## AuFeSe4 in P2/m
ML-r2SCAN+rVV10 results
second-order elastic constant C11: 78 GPa

## HgZn2Te3 in Cc
ML-r2SCAN+rVV10 results
second-order elastic constant C11: 80 GPa

## Hg2SiO4 in Fddd
ML-DFT-r2SCAN results
second-order elastic constant C11: 125 GPa

## CaTaPdSi2 in I-4m2
ML-DFT-r2SCAN results
second-order elastic constant C11: 168 GPa

## Ti4AuSbN2 in Pc
ML-DFT-r2SCAN results
second-order elastic constant C11: 257 GPa

## SrZnGa2Sn in Imm2
ML-DFT-r2SCAN results
second-order elastic constant C11: 77 GPa

## Zr5PtLa4 in Pmmm
ML-DFT-r2SCAN results
second-order elastic constant C11: 92 GPa

## Ca2B2SiO7 in P-1
ML-DFT-r2SCAN results
second-order elastic constant C11: 253 GPa

## Sc2Nb5Rh3W5 in P63mc
ML-DFT-r2SCAN results
second-order elastic constant C11: 350 GPa

## SrNiZnGe2 in I-4m2
ML-DFT-r2SCAN results
second-order elastic constant C11: 147 GPa

## Ni4GaSi7 in I-42m
ML-DFT-r2SCAN results
second-order elastic constant C11: 245 GPa

## Pt4Mo3 in C2/m
ML-DFT-r2SCAN results
second-order elastic constant C11: 478 GPa